Surrogate-model predictions

We ran surrogate DFT (r2SCAN) on Cl(i) migration in MgO (Fm-3m) (rock-salt, q = -1) and found that its migration barrier is 1.48 eV.

We ran surrogate hybrid DFT (HSE06) on Br(i) migration in WS2 (P63/mmc) (bulk 2H, q = -1) and found that its migration barrier is 1.06 eV.

We ran ML-DFT (r2SCAN) on In migration by the interstitial mechanism in ZrO2 (P42/nmc) (tetragonal, charge +1) and found that its migration barrier is 1.63 eV.

When Co(i) migration in GaAs (F-43m) (zinc-blende, q = +3) is calculated with surrogate DFT (r2SCAN), the migration barrier is 1.02 eV.

When N(i) migration in LiTaO3 (R3c) (rhombohedral, q = -1) is calculated with ML-predicted DFT (r2SCAN), the migration barrier is 0.98 eV.

We ran ML-DFT (r2SCAN) on V(B)-mediated Ti(B) diffusion in BAs (F-43m) (zinc-blende, q = -2) and found that its migration barrier is 3.63 eV.

We ran surrogate DFT (r2SCAN) on Mo(i) migration in SnO (P4/nmm) (tetragonal, q = +3) and found that its migration barrier is 1.28 eV.

When V(Ga)-mediated Lu(Ga) diffusion in GaN (P63mc) (wurtzite, q = -3) is calculated with surrogate hybrid DFT (HSE06), the migration barrier is 2.51 eV.

When Cr(i) migration in LaAlO3 (R-3c) (rhombohedral, q = +2) is calculated with ML-DFT (r2SCAN), the migration barrier is 1.72 eV.

When Te(i) migration in HfO2 (P21/c) (monoclinic, q = 0) is calculated with surrogate DFT (r2SCAN), the migration barrier is 2.09 eV.

When He(i) migration in Al2O3 (R-3c) (corundum, q = +2) is calculated with surrogate DFT (r2SCAN), the migration barrier is 3.02 eV.

When V(Zn)-mediated Ge(Zn) diffusion in ZnO (P63mc) (wurtzite, q = -2) is calculated with ML-estimated hybrid DFT (HSE06), the migration barrier is 1.44 eV.